Please note that all values here are machine-learned estimates of the indicated method's results, not actual calculations or measurements. Some random noise has been added.

Entry for one tellurium atom in place of a host Si atom at the Si (110) face beneath a layer of V3Si (remark: an idealized interface): surrogate r2SCAN interface segregation energy (referenced to the dopant inside the semiconductor, negative if the best interface site attracts it) = -2.0 eV.
For a single gold interstitial at the interface that Si (111) forms with Yb3Ge5 (remark: an idealized interface), the surrogate r2SCAN interface segregation energy (referenced to the dopant inside the semiconductor, negative if the best interface site attracts it) is -1.9 eV.
Our surrogate HSE06 estimate of the trap binding energy (last interstitial only, all species neutral, positive if trapped) for the Cr_i defect attached to the N4V complex in diamond-cubic Ge is about 1.8 eV.
Modelling RuAl (110) on polar orthorhombic hafnia-type HfO2 (210) with fluorine at a coverage of 1/4 ML between them (remark: this method failed a lab check: a work of adhesion's change between two substrates) with surrogate r²SCAN+rVV10, one finds that the work of separation (relaxed separated slabs minus the joined interface, per unit area, with the impurity on its preferred side) is 1.1 J/m2.
Estimated E_bind (energy released on pairing) for neutral defects for the Au-H pair (Au_{Ge}–Hᵢ) in diamond-cubic Ge (surrogate HSE06): 1.2 eV.
With surrogate r2SCAN, the minimum segregation energy (interface minus semiconductor interior, at the most favourable site) for interstitial carbon in the interfacial region of HfGe2/Si (001) (remark: an idealized interface) is -2.2 eV.
The surrogate r2SCAN result for the dopant segregation energy (best interface site relative to the semiconductor interior, negative if the interface is preferred) of phosphorus substituting for Ge in the interfacial region of Yb3Ge5/Ge (111) (remark: an idealized interface) is -1.1 eV.
Going by surrogate r2SCAN, the dopant segregation energy (positive if the dopant prefers the semiconductor interior to every interface site) for the Ag_i defect at the boundary between Si (001) and a film of Y0.8Sr0.2O1.4 (remark: an idealized interface; a learned potential made the glass) should be -0.68 eV.
For the Al_Si substitutional defect at the interface that SiGe (001) forms with Ni3Ge (remark: an idealized interface), the segregation energy (dopant energy at the best interface site minus that inside the semiconductor) at the surrogate r2SCAN level of theory is -0.58 eV.
